Machine-learning estimates for known or invented materials (not calculations)

Crystal & Method & n-type Schottky barrier height [eV] \\
\hline
Rh(001) on Ga2O3(01−12) (corundum structure) & ML-r²SCAN+rVV10 with HSE06 band edges & 1.62 \\
Ru(0001) on MgGa2O4(001) & ML-r²SCAN+rVV10 with HSE06 band edges & 1.62 \\